These calculated values have been blurred a little, so none is exact.

What does approximate hybrid DFT (HSE06) give for the binding energy for neutral defects (energy cost of separating the pair) of interstitial F neighboring C on the O site in monoclinic hafnia (remark: C_O–F_i can rearrange into a lower defect; the host may rearrange around F_i(0); F_i can rearrange into a lower defect)? 3.3 eV.
With approximate hybrid DFT (HSE06), the binding energy for neutral defects (energy cost of separating the pair) for a Si vacancy neighboring P on the Si site in beta-silicon nitride (P63/m) (remark: the host may rearrange around P_Si–v_Si(0); P_Si–v_Si can rearrange into a lower defect; v_Si can rearrange into a lower defect) is about 4.80 eV.
For P on the Ge site neighboring N on the O site in alpha-quartz germania, the approximate hybrid DFT (HSE06) binding energy for neutral defects (energy cost of separating the pair) is about 3.62 eV.
In the case of interstitial Cu neighboring C on the O site in alpha-aluminum oxide (remark: a level of C_O–Cu_i may be missing), the binding energy for neutral defects (energy cost of separating the pair) from approximate hybrid DFT (HSE06) is 6.1 eV.
